| Formula | Space group | Method | mh* [m_0] |
|---|---|---|---|
| monoclinic Zn2AgKF8 | P21/c | ML-r²SCAN | 5 |